Estimated by a model fitted to DFT

[estimated HSE06] 3C-SiC, complex of substitutional Be on the Si site and the B-on-Si substitution at nearest-neighbour separation: binding energy (positive if they attract) (B_Si(-1) + Be_Si(0) → B_Si–Be_Si(-1)) = 0.54 eV
[ML-HSE06] monoclinic HfO2 (P21/c), single Ba atom replacing Hf and one Be atom in place of a host Hf atom side by side (remark: shallow levels aren't counted): transition level below conduction band (-3/-4) = 3.01 eV